compound & space group & case & functional & remark & result \\
\hline
R-3m Sb(0001) on P213 ZrOS(110) & - & - & ML-r²SCAN+rVV10 & this method failed a lab check & work of separation 0.41 J/m^2 \\
Al-Zn-Si-O glass (cation ratio Al:Zn:Si = 53:28:19) & - & - & ML-DFT (r2SCAN) & a learned potential made the glass & ε(0) 8.4 \\
Y$_3$Pt$_2$Ge$_4$ & C2/m & (11$\bar{2}$) slab & ML-DFT (r2SCAN) & - & surface energy σ 1.08 J/m^2 \\
SeCl2 & Pnma & (001) surface & ML-r²SCAN+rVV10 & - & ionization potential (IP) 6.53 eV \\
amorphous HfO$_2$ covered by crystalline ScTaN$_2$, with 2 interfacial O atoms per nm² & - & - & ML-DFT (r2SCAN) & a learned potential made the glass; this method failed a lab check & effective workfunction Φ$_{eff}$ 4.01 eV \\
ScSbSe3 & R3m & I on Se's site, in the growth that favours it most & ML-r²SCAN+rVV10 with HSE06 band edges & further charges may be stable & E$_{form}$ (E$_F$ at midgap) 1.33 eV \\
AgRhSe$_2$ & R$\bar{3}$m & (10$\bar{1}$1) slab, from the bulk band edges & ML-hybrid DFT (HSE06) & - & ionization potential (IP) 5.65 eV \\
interface of Sr$_{0.5}$Ca$_{0.5}$Hf$_{0.25}$Sn$_{0.75}$O$_3$ with KTaO$_3$, coherently strained to (001)-oriented BaSn$_{0.5}$Ge$_{0.5}$O$_3$ & - & - & an ML model of a dielectric-dependent hybrid+SOC & this method failed a lab check & conduction-band edge of KTaO$_3$ above that of Sr$_{0.5}$Ca$_{0.5}$Hf$_{0.25}$Sn$_{0.75}$O$_3$ -1.19 eV \\
TaGe$_9$ & P$\bar{3}$1m & - & ML-DFT (r2SCAN) & - & estimated electronic band gap 0.00 eV \\
Cs$_2$MgP$_2$O$_6$ & R$\bar{3}$m & - & ML-r²SCAN+rVV10 & - & estimated electronic band gap 5.84 eV \\
La$_3$Sc$_{13}$O$_{24}$ & Imma & - & ML-DFT (r2SCAN) & - & hole effective mass m$_p$* 3.8 mₑ \\
Ba$_2$TiSi$_2$O$_8$ & P4bm & Al substitutional on Ti (AlTi) & ML-hybrid DFT (HSE06) & further charges may be stable & acceptor ionization energy (0/-) 1.94 eV \\
Ge-Se-Si-S glass (21 at.% Se, 11 at.% Si and 9 at.% S, balance Ge) & - & - & ML-r²SCAN+D3 & a learned potential made the glass & per-atom formation energy -0.08 eV per atom \\
SrIr$_2$In$_3$ & Cmcm & - & ML-DFT (r2SCAN) & - & K$_0$ 93 GPa \\
amorphous ZrO$_2$ covered by largely disordered Zr$_3$Pt, with 2 interfacial O atoms per nm² & - & - & ML-DFT (r2SCAN) & a learned potential made the glass & ideal work of separation with unrelaxed surfaces 4.39 J/m^2 \\
SrTeS₂ & C2/c & - & ML-r²SCAN+rVV10 & - & effective mass of electrons 0.36 mₑ \\